None of the values below was calculated or measured; each is a machine-learned estimate of what the named method would yield. Some random noise has been added.

The estimated HSE functional places the complex binding energy (energy released on pairing) for neutral pair from neutral constituents for the Hf<sub>Si</sub>–Ni<sub>Ge</sub> complex in zinc-blende SiGe (alloy in an ordered configuration) at 1.40 eV.
The estimated HSE functional places the Eb (> 0 is attractive) for neutral pair from neutral constituents for a Bi_Si-Sn_Si pair in zinc-blende SiGe (alloy with ordered site occupancy) at about 0.0 eV.
At the estimated HSE level, the binding energy of the added interstitial for one zirconium atom in an interstitial position bound to the Al4V complex in Si-I (remark: all defects neutral) is 1.79 eV.
Using estimated HSE, we find that the E_bind for neutral defects (positive = bound) for an Au–Au defect pair (Au(i)–Au(i)) in diamond-cubic Ge is 1.1 eV.
Result for an Al–Ta defect pair (Al$_{Ge}$–Ta$_{i}$) in zinc blende SiGe (an ordered alloy), estimated HSE level, E$_{bind}$ (neutral pair from neutral constituents, energy cost of separating the pair): about 1.8 eV.
Result for the Bi2Al2V cluster in elemental silicon, estimated HSE level, total binding energy (neutral cluster relative to all its separate neutral parts, positive if bound): about 5.6 eV.
Note on the Fe–Ge complex (Fe_Si–Ge_Si) in diamond cubic elemental silicon: binding energy (positive if they attract) (between neutral defects) with estimated HSE is 0.1 eV.
In estimated HSE, the attachment energy (one extra neutral interstitial joining a neutral cluster, positive if bound) associated with an interstitial hydrogen atom trapped by a monovacancy with one In substituted in its first shell in germanium is 1.8 eV.
The value we adopt for the estimated HSE Eb (> 0 is attractive) for neutral pair from neutral constituents of indium at the germanium position next to sodium in an interstitial position in zinc-blende GeSi (F4̄3m, cubic, alloy in an ordered configuration) is about 1.59 eV.
The estimated HSE data give the trap binding energy (last interstitial only, all species neutral, positive if trapped) for the complex formed when the Au_i defect joins a complex of one vacancy and one Se on adjoining lattice sites in diamond-cubic germanium (Fd-3m, cubic) as about 4.1 eV.
At the estimated HSE level, the stepwise interstitial binding energy for a cluster of one S substituted next to a vacancy in diamond-cubic germanium with the molybdenum interstitial attached (remark: all defects neutral) is about 2.9 eV.
For reference, the estimated HSE capture energy (drop in energy on adding one neutral interstitial to the neutral cluster) for the defect in diamond-cubic Ge made by adding an extra palladium atom between lattice sites to a vacancy whose nearest neighbours include four B is 2.60 eV.
Estimated HSE predicts the capture energy (drop in energy on adding one neutral interstitial to the neutral cluster) for Si-I containing an extra hydrogen atom between lattice sites attached to a vacancy whose nearest neighbours include four Se to be 1.14 eV.
Modelling Ta on Ge's site next to interstitial Li in zinc-blende SiGe (F-43m, an ordered alloy) with estimated HSE, one finds that the association energy for neutral pair from neutral constituents (energy cost of separating the pair) is 0.7 eV.
Checked the estimated HSE binding energy (positive if they attract) (between neutral defects) for germanium-site rhenium neighboring germanium-site selenium in zinc blende SiGe (an ordered alloy) and got 1.51 eV.
Within estimated HSE, the pairing energy (neutral pair from neutral constituents, energy released on pairing) for an interstitial Pd atom paired with a substitutional Ag dopant (Pdᵢ–Ag_Si) in diamond cubic Si comes to about 1.4 eV.
Method: estimated HSE; property: full dissociation energy (cost of separating the cluster into a vacancy and individual dopants, all neutral); structure: a monovacancy with one Si and three Al substituted in its first shell in α-germanium; value: 1.70 eV.
The short answer is that the estimated HSE neutral-interstitial binding energy for one zirconium atom in an interstitial position bound to a vacant site bordered by two Be in substitutional positions in diamond-cubic Ge (Fd-3m) is 3.0 eV.
